At the ML model of the study of adsorption in HSE06 (starting from r2SCAN's structures) level, the (112) surface of FeCo2PdNi9Sb3 in P4/mmm shows a hybrid-DFT (HSE06) adsorption energy for *S of -1.9 eV.
According to ML-RPBE, a (001) slab of orthorhombic NiInAg in Pnma has an E_ads(N) from RPBE of 1.5 eV.
According to ML-RPBE, a (202̄3) slab of hexagonal ZrPt₃Al₂ in P6₃/mmc has an E_ads(S) from RPBE of -1.9 eV.
At the ML model of the study of adsorption in HSE06 (starting from r2SCAN's structures) level, a (010) slab of orthorhombic Nd₂Sc₃ in Cmce shows a hybrid-DFT (HSE06) adsorption energy for *O of -3.4 eV.